Machine-learning estimates, not calculations

formula & symmetry & system & functional & pair binding energy for Fermi level at the host's own trapped hole's level (energy released on pairing) [eV] \\
\hline
hafnium(IV) oxide (HfO$_{2}$) & Pca2$_{1}$ & $\mathrm{V_{Hf}}$–$\mathrm{O_{i}}$ pair & surrogate HSE06 & 2.52 \\